Rough figures, taken from calculations and perturbed at random

Compound	Symmetry	Case	Method	Remark	Transition level above valence band (+4/+3) [eV]
alpha-Al2O3	R-3c	single F atom replacing O in the first coordination shell of substitutional C on the O site	approximate HSE06	C_O–F_O(+4) may not be converged	1.92